Within ML-r2SCAN+rVV10, bilayer InI3 (remark: this method failed a lab check) is found to have a work of adhesion of 0.185 J/m2.

a two-layer CaHCl slab was studied in ML-r2SCAN+rVV10 (remark: this method failed a lab check), where its work of adhesion equals 0.363 J/m2.